intermetallic Ni₆Rh₅Cu [Cmmm] was studied in ML-DFT (r2SCAN), where its plasma frequency equals 5.06 eV.
lanthanum titanium niobium oxide (LaTiNbO₆) [Pmma] was studied in ML-DFT (r2SCAN) (remark: without LO-TO splitting), where its highest-frequency Γ mode without LO–TO splitting equals 853 cm^-1.
Within an ML model of a learned potential, melt-quenched amorphous Si₀.₅₃Al₀.₃₇Y₀.₁O₁.₄₄₂N₀.₂₁₅ is found to have a density (d) of 2.88 g/cm³.
BiOCl monolayer/NiSi₂(111) was studied in ML-r2SCAN+rVV10 with HSE06 band edges (remark: this method failed a lab check), where its φBn equals -0.09 eV.
Within ML-hybrid DFT (HSE06), Ca2Ta4Nb2ZnO18 [P-1] is found to have a predicted energy gap of 4.65 eV.
Br on S's site in P2S3 [C2/m] was studied in ML-r2SCAN+rVV10 with HSE06 band edges (remark: further charges may be stable), where its charge-state transition level (0/+1) referenced to the VBM equals 1.08 eV.
Within ML-r2SCAN+rVV10, a-Ti₈₂In₁₈ (at.%) (remark: a learned potential made the glass) is found to have a modulus of elasticity of 89 GPa.
Within ML-DFT (r2SCAN), PdAg₈Ni₇ScMg₇ [Cm] is found to have a formation energy of -0.14 eV per atom.
the HgZnTe (Hg content 68.75%)/ZnCdTe (Zn content 50%) heterojunction (substrate: InSb(110)) was studied in ML-HSE06 with spin–orbit coupling (remark: this method failed a lab check), where its valence-band edge of the first layer above that of the second layer equals 0.30 eV.
intermetallic TaIn₂ [C2/m] was studied in ML-r2SCAN+rVV10, where its average linear thermal expansion coefficient at room temperature equals 10.9 ×10⁻⁶ K⁻¹.
Cr₂BaSb₂O₇ [R32] was studied in ML-DFT (r2SCAN), where its high-frequency dielectric constant equals 3.92.
Within ML-r2SCAN+rVV10, monolayer SnS2 on Re(0001) is found to have a rigid work of separation of 6.51 J m-2.
Within ML-r2SCAN with HSE06's shift, melt-quenched amorphous HfO₀.₂₇N₁.₁₅₃ (remark: a learned potential made the glass; this method failed a lab check) is found to have a predicted optical gap E_opt from Tauc extrapolation of 2.82 eV.
HfP2O7 [P-1] was studied in ML-DFT (r2SCAN), where its static εr equals 6.8.
Within ML-r2SCAN with HSE06 band edges, a Ni₃Si/InGaP₂(001) Schottky contact (remark: this method failed a lab check) is found to have a φBn of 0.86 eV.
thallium neodymium uranium selenide (Tl₂NdUSe₄) [P2/m] was studied in ML-r2SCAN+rVV10 (remark: 4f levels left out), where its predicted energy gap equals 0.30 eV.
Within ML-DFT (r2SCAN), the (113) facet of strontium tin hydride (Sr₃SnH₂) [Cmcm] is found to have a surface energy per unit area of 0.62 J m-2.
copper indium oxide (Cu₃InO₃) [P6₃/mmc] was studied in ML-DFT (r2SCAN), where its high-frequency dielectric constant equals 7.01.
GaAl₂Nb₄Si₃C₂ [P6̄] was studied in ML-DFT (r2SCAN), where its room-temperature resistivity equals 32.1 μΩ cm.
The (101) facet of cesium cobalt germanide (CsCo₄Ge₃) [P4/mmm] was studied in ML-r2SCAN+rVV10, where its WF equals 3.49 eV.
Within ML-r2SCAN+rVV10, Nb₃Sb₃Te₄ [I4̄2m] is found to have a shear elastic modulus of 64 GPa.
Ni(Sc) in PbScIn₅HfB₈O₂₄ [R3] (defect formation energy minimized over growth conditions) was studied in ML-r2SCAN+rVV10 with HSE06 band edges (remark: further charges may be stable), where its midgap formation energy equals -0.04 eV.
a Li(110) coating on wurtzite-structured AlN(101̄0) was studied in ML-r2SCAN+rVV10 with HSE06 band edges, where its φBn equals 2.55 eV.
barium cadmium tantalate(101̄1) [P3̄m1] was studied in ML-DFT (r2SCAN), where its ionization potential equals 4.89 eV.